Learned estimates of DFT results for real and hypothetical materials (not simulated directly):

According to ML-PBEsol, hexagonal SrCa3Ni4Pt8Rh12 (space group P6_3/mmc) has a bulk modulus of 191 GPa.
At the ML-r²SCAN+rVV10 level, monoclinic ruthenium(IV) bromide (space group P2/c) shows a bulk modulus of 17.3 GPa.
According to ML-r²SCAN+U, monoclinic CaMo2O2(AsO4)2 (space group C2/c) has a bulk modulus of 66 GPa.
According to ML-r²SCAN, orthorhombic CaCdSnO4 (space group Imma) has a bulk modulus of 125 GPa.